Estimates, from a fitted model

Columns: ML-estimated Debye temperature [K]; ML-estimated Young modulus [gigapascals]
Sm3ZrS5 | 294, 110
MgNd<sub>2</sub>AgIr<sub>26</sub> | 315, 330
SrCd<sub>2</sub>Br<sub>2</sub>O<sub>2</sub> | 219, 55
Fe<sub>2</sub>TlSe<sub>3</sub> | 164, 33
SmGa<sub>2</sub>Rh<sub>3</sub> | 387, 210
LuFe3Ge2 | 348, 170
Sr<sub>0.92</sub>Ba<sub>0.08</sub>Li<sub>4</sub>Sb<sub>12</sub> | 214, 50
Cu<sub>0.91</sub>Cr<sub>0.09</sub> | 322, 130
Gd<sub>2</sub>FeSe<sub>4</sub> | 223, 68
CeSi2CRu2 | 376, 210
hexagonal YPPt (P-6m2, no. 187) | 285, 150
EuRh | 179, 71
ZrIrIn | 249, 150
Ca<sub>2</sub>CuTe<sub>0.1</sub>Mo<sub>0.9</sub>O<sub>6</sub> | 452, 140
La<sub>3</sub>Bi<sub>4</sub>Pd<sub>3</sub> | 187, 75
La<sub>2.85</sub>Nd<sub>0.15</sub>Ni<sub>1.89</sub>Sn<sub>7</sub> | 250, 90